Properties predicted by machine learning for materials that may not exist (not calculations):

[ML-r2SCAN+rVV10 with HSE06 band edges] Cu(111)/CaF2(111) interface: electron barrier = 3.99 eV
[ML-r2SCAN+rVV10 with HSE06 band edges] NiAl(110)/SrSnO3(001) interface: electron barrier = 0.08 eV